Q: What does ML-r²SCAN give for the (021) face of Al<sub>2</sub>GaRh [Cmcm]?
A: The WF is 4.28 eV.

Q: What does ML-r²SCAN+U and HSE06 give for VMgBiO<sub>6</sub> [P4<sub>2</sub>nm]?
A: The low-frequency dielectric constant is 28.1.